Machine-learning estimates, not calculations

| Compound | Space group | System | Functional | Remark | Result |
|---|---|---|---|---|---|
| ZnGaInO4 | P2/m | aluminum–arsenic defect pair (AlIn–AsZn), atomically ordered alloy | estimated HSE06 hybrid DFT | - | binding energy (positive if they attract) (Al_In(0) + As_Zn(+3) → Al_In–As_Zn(+3)) 0.08 eV |
| Si | - | silicon self-interstitial next to a vanadium interstitial | ML-HSE06 hybrid DFT | shallow levels aren't counted | transition level below conduction band (+1/0) 0.36 eV |
| zinc-blende ZnS | F-43m | Cl on S's site next to Mo on Zn's site | ML-estimated HSE06 hybrid DFT | - | binding energy (positive if they attract) (Cl_S(+1) + Mo_Zn(+1) → Cl_S–Mo_Zn(+2)) -0.29 eV |
| AlAs | - | migration of the phosphorus interstitial, singly positive | surrogate r2SCAN meta-GGA | - | migration barrier 0.72 eV |
| HfO2 | Pca21 | Mn migration by the vacancy mechanism, polar orthorhombic, on Hf's site, paired with a vacancy of Hf, charge -1 | surrogate r2SCAN meta-GGA | - | migration barrier 2.63 eV |
| zinc-blende SiGe | - | beryllium–vacancy defect pair (BeSi–VGe), atomically ordered alloy | surrogate HSE06 hybrid DFT | - | binding energy (positive if they attract) (Be_Si(-2) + v_Ge(0) → Be_Si–v_Ge(-2)) 0.59 eV |
| rutile GeO2 | - | zinc–hydrogen defect pair (Zn(Ge)–H(i)) | ML-estimated HSE06 hybrid DFT | - | binding energy (positive if they attract) (Zn_Ge(0) + H_i(+1) → Zn_Ge–H_i(+1)) 0.66 eV |
| GaN | - | fluorine–beryllium defect pair (F(N)–Be(i)) | ML-estimated HSE06 hybrid DFT | - | binding energy (positive if they attract) (F_N(0) + Be_i(+2) → F_N–Be_i(+2)) 0.7 eV |
| AlN | - | silver–tungsten defect pair (AgAl–WAl) | ML-estimated HSE06 hybrid DFT | - | binding energy (positive if they attract) (Ag_Al(-1) + W_Al(+3) → Ag_Al–W_Al(+2)) 1.65 eV |
| ZrHfO4 | Pc | aluminum–rhenium defect pair (AlHf–ReZr), atomically ordered alloy | ML-HSE06 hybrid DFT | - | binding energy (positive if they attract) (Al_Hf(-1) + Re_Zr(-3) → Al_Hf–Re_Zr(-4)) -0.18 eV |
| θ-Al2O3 | C2/m | Se on O's site next to interstitial H | ML-HSE06 hybrid DFT | shallow levels aren't counted | transition level above valence band (+3/+2) 0.44 eV |
| hexagonal La2O3 | - | phosphorus–copper defect pair (P(O)–Cu(i)) | estimated HSE06 hybrid DFT | - | binding energy (positive if they attract) (between neutral defects) 2.94 eV |
| GaP | - | nitrogen–selenium defect pair (NP–SeP) | surrogate HSE06 hybrid DFT | - | binding energy (positive if they attract) (Fermi level at the conduction band's bottom) 0.04 eV |
| ZnTe | F-43m | Se migration by the vacancy mechanism, zinc-blende, on Te's site, paired with a vacancy of Te, charge 0 | ML-HSE06 hybrid DFT | - | migration barrier 2.12 eV |
| C | Fd-3m | beryllium–nitrogen defect pair (Be(C)–N(i)) | ML-HSE06 hybrid DFT | - | binding energy (positive if they attract) (Be_C(-2) + N_i(0) → Be_C–N_i(-2)) 0.78 eV |
| rhombohedral AlLaO3 | - | boron–vacancy defect pair (BLa–VAl) | surrogate HSE06 hybrid DFT | - | binding energy (positive if they attract) (B_La(0) + v_Al(0) → B_La–v_Al(0)) 0.97 eV |
| bixbyite In2O3 | Ia-3 | Mo on In's site next to interstitial vanadium (V, which isn't a vacancy) | ML-predicted HSE06 hybrid DFT | shallow levels aren't counted | transition level above valence band (+3/+2) 1.71 eV |
| ZnSe | - | migration of the manganese interstitial, doubly positive | ML-r2SCAN meta-GGA | - | migration barrier 0.61 eV |
| bulk 2H-WSe2 | - | migration of the vanadium interstitial, doubly positive | surrogate HSE06 hybrid DFT | - | migration barrier 1.33 eV |
| quartz (SiO2) | P3221 | calcium–vacancy defect pair (CaSi–VSi) | estimated HSE06 hybrid DFT | - | binding energy (positive if they attract) (between neutral defects) 4.19 eV |
| ZnO | - | silicon–titanium defect pair (SiO–TiZn) | surrogate HSE06 hybrid DFT | shallow levels aren't counted | transition level above valence band (+2/+1) 2.21 eV |
| cubic BAs | F-43m | interstitial F next to interstitial H | surrogate HSE06 hybrid DFT | - | binding energy (positive if they attract) (F_i(-1) + H_i(-1) → F_i–H_i(-2)) -0.19 eV |
| hexagonal BN | - | vacancy–iron defect pair (v(B)–Fe(i)) | surrogate HSE06 hybrid DFT | shallow levels aren't counted | transition level above valence band (+1/0) 1.56 eV |
| CaF2 | Fm-3m | chlorine–hydrogen defect pair (Cl(F)–H(i)) | ML-predicted HSE06 hybrid DFT | shallow levels aren't counted | transition level above valence band (+1/-1) 6.43 eV |